Approximate values from a learned model for real and hypothetical materials (not first-principles results).

ML-r²SCAN predicts that KGdPtBr2F18 (space group P2_1, no. 4) has a CBM effective mass of 15.5 m_0. ML-r2SCAN+rVV10 with HSE06 band edges predicts that N on O's site in TeSe3O (space group P1) (remark: further charges may be stable) has a trap level Et − Ev (0/-) of 0.22 eV. ML-r²SCAN predicts that a (20-1) slab of Cd2InCuTeSe3 (space group Cm, no. 8) has a γ_surf of 0.38 J m-2. ML-r²SCAN predicts that a (301) slab of Sr4Ca11CuO16 (space group I4/mmm, no. 139) has a γ_surf of 0.81 J m-2. ML-r²SCAN predicts that a (100) slab of NaAlSi (space group P4/nmm, no. 129) has a γ_surf of 0.60 J m-2. ML-r2SCAN with HSE06 band edges gives Br on Se's site in ZnAlPSe (space group R3m) (in the growth that favours it most) (remark: further charges may be stable) a defect formation energy with EF halfway between the VBM and CBM of 0.42 eV. ML-r²SCAN predicts that a (100) slab of CaO (space group P4_2/mnm, no. 136) has a VBM depth below vacuum of 4.23 eV. ML-r2SCAN+rVV10 predicts that a (100) slab of Ca2HgZn2Se5 (space group I-4m2, no. 119) (from the bulk band edges) has a VBM depth below vacuum of 5.46 eV. ML-HSE06 gives a Br-on-S substitution in SiS2 (space group I-42d, no. 122) (remark: further charges may be stable) a trap level Et − Ev (0/-) of 3.12 eV. ML-r²SCAN gives a dilute Al solute in Ti (space group P63/mmc) a solution energy relative to the elemental solute of -1.01 eV. ML-HSE06 gives CaAcFeGeO6 (space group F-43m, no. 216) (remark: without LO-TO splitting) an ω_max(Γ) of 780 cm⁻¹. ML-r2SCAN+rVV10 predicts that YPt3(110) on top of AlInP2(100) [zincblende (110)] (remark: this method failed a lab check) has an interface separation energy of 3.24 J m-2. ML-r2SCAN with HSE06 band edges predicts that a P-on-Si substitution in NaLi3SiO4 (space group I4_1/a, no. 88) (in the growth regime where the defect forms most readily) (remark: further charges may be stable) has a defect formation energy with EF halfway between the VBM and CBM of -0.43 eV. ML-r²SCAN gives a neutral Li vacancy in Li2MgGeTe4 (space group I-42m) (Li-rich) a formation energy of 2.48 eV. ML-r²SCAN predicts that Cs2TlCd2F7 (space group P2_1, no. 4) (for T = 300 K) has an isotopically pure κph of 0.67 W/(m K). ML-r²SCAN predicts that cobalt containing dissolved boron at 400 kelvin has a free energy of solute segregation to grain boundaries of -1.47 eV.